## amorphous 34.4Al₂O₃–29.5La₂O₃–36.1SiO₂ (mol%)
ML-r²SCAN results
remark: a learned potential made the glass
estimated band gap including tail states: 4.31 eV

## H₃O₄N [R3c, rhombohedral]
ML-r2SCAN+rVV10 results
incompressibility: 17.4 GPa

## YLi3PdO4 [Cmce]
ML-r²SCAN results
estimated electronic band gap: 1.44 eV

## CaSn2 [P6222], (11-20) surface
ML-r²SCAN results
E_vac − EF: 3.68 eV